## monoclinic CsKAgP in P2$_{1}$/m
ML-r2SCAN and r2SCAN+rVV10 results
high-frequency dielectric constant ε$_{∞}$: 6.2